Surrogate-model predictions

orthorhombic Sr2PdO3(001) with an orthorhombic MoO3(100) overlayer by ML-estimated r2SCAN+rVV10 => work of separation 0.8 J/m²
F-43m NiMnSb(100) on P-3m1 HfTe2(0001) by ML-estimated r2SCAN+rVV10 => work of separation 1.2 J/m²